Neural-network predictions for known or invented materials:

SnPd7Te2 in I4/mmm by ML-DFT-r2SCAN => density of states at the Fermi energy 0.511 per eV per atom
CaSr2V in No. 139 by ML-DFT-r2SCAN => density of states at the Fermi energy 0.80 per eV per atom